Machine-learning estimates, not calculations

Sb_i migration in α-quartz SiO2 (q = +5) was studied in ML-HSE06, where its migration barrier equals 1.48 eV. Within estimated HSE06, Sb_i migration in garnet Y3Al5O12 (q = +5) is found to have a migration barrier of 2.09 eV. The palladium–vacancy pair moving on the iridium sublattice in fcc Ir was studied in ML-predicted r2SCAN, where its migration barrier equals 2.39 eV. Fe_i migration in rhombohedral LaAlO3 (q = +2) was studied in ML-r2SCAN, where its migration barrier equals 2.07 eV. Within estimated r2SCAN, I migration by the vacancy mechanism in NiSi2 (Fm-3m) (fluorite-type, on Si's site, paired with a vacancy of Si) is found to have a migration barrier of 1.8 eV. As migration by the interstitial mechanism in LiTaO3 (R3c) (rhombohedral, charge +5) was studied in estimated r2SCAN, where its migration barrier equals 3.18 eV. W migration by the interstitial mechanism in In2O3 (Ia-3) (bixbyite, charge +6) was studied in ML-estimated HSE06, where its migration barrier equals 1.71 eV. Within ML-estimated HSE06, Cu_i migration in diamond-cubic C (q = +2) is found to have a migration barrier of 0.75 eV. Re migration by the vacancy mechanism in GaSb (F-43m) (zinc-blende, on Ga's site, paired with a vacancy of Ga, charge +2) was studied in ML-estimated r2SCAN, where its migration barrier equals 1.89 eV. Within ML-estimated r2SCAN, the germanium–vacancy pair moving on the boron sublattice in zincblende BAs (q = 0) is found to have a migration barrier of 3.92 eV. Co_i migration in 4H-SiC (q = +1) was studied in surrogate HSE06, where its migration barrier equals 2.25 eV. Within estimated r2SCAN, the carbon–vacancy pair moving on the nitrogen sublattice in orthorhombic Si2N2O (q = 0) is found to have a migration barrier of 4.58 eV. C_i migration in rocksalt MgO (q = -2) was studied in ML-estimated r2SCAN, where its migration barrier equals 1.88 eV. Within ML-estimated HSE06, Mo_i migration in rutile SnO2 (q = +4) is found to have a migration barrier of 1.68 eV. Within ML-estimated r2SCAN, the arsenic–vacancy pair moving on the tellurium sublattice in zincblende ZnTe (q = +1) is found to have a migration barrier of 1.62 eV. The phosphorus–vacancy pair moving on the oxygen sublattice in θ-Al2O3 (q = +1) was studied in ML-predicted r2SCAN, where its migration barrier equals 2.78 eV. Ga migration by the interstitial mechanism in Cu2O (Pn-3m) (cuprite, charge +1) was studied in ML-predicted r2SCAN, where its migration barrier equals 0.41 eV. Within ML-predicted r2SCAN, Pt_i migration in zincblende InP (q = 0) is found to have a migration barrier of 0.74 eV. Within ML-predicted r2SCAN, Sn_i migration in zincblende ZnS (q = +2) is found to have a migration barrier of 1.04 eV. Within ML-predicted r2SCAN, Si migration by the vacancy mechanism in GaP (F-43m) (zinc-blende, on Ga's site, paired with a vacancy of Ga, charge -2) is found to have a migration barrier of 2.5 eV. Nb_i migration in diamond-cubic Ge (q = 0) was studied in ML-r2SCAN, where its migration barrier equals 1.48 eV. Within estimated r2SCAN, Pt_i migration in bixbyite Sc2O3 (q = 0) is found to have a migration barrier of 1.55 eV. Au_i migration in diamond-cubic Si (q = 0) was studied in ML-r2SCAN, where its migration barrier equals 0.31 eV. Sb_i migration in α-quartz GeO2 (q = +5) was studied in ML-HSE06, where its migration barrier equals 1.67 eV. Within ML-predicted r2SCAN, the chlorine–vacancy pair moving on the nitrogen sublattice in zincblende BN (q = +3) is found to have a migration barrier of 7 eV. In_i migration in polar orthorhombic HfO2 (q = +1) was studied in surrogate HSE06, where its migration barrier equals 1.72 eV. Within surrogate r2SCAN, the chromium–vacancy pair moving on the niobium sublattice in bcc Nb is found to have a migration barrier of 1.02 eV. Within ML-estimated r2SCAN, the phosphorus–vacancy pair moving on the selenium sublattice in zincblende ZnSe (q = -1) is found to have a migration barrier of 2.29 eV. Within ML-r2SCAN, Ru_i migration in bulk 2H-MoS2 (q = +1) is found to have a migration barrier of 1.1 eV. Within ML-predicted r2SCAN, Mn_i migration in β-Ga2O3 (q = 0) is found to have a migration barrier of 0.23 eV. Within surrogate r2SCAN, W_i migration in monoclinic ZrO2 (q = +4) is found to have a migration barrier of 2.39 eV. F_i migration in rocksalt TaC was studied in ML-r2SCAN, where its migration barrier equals 1.33 eV.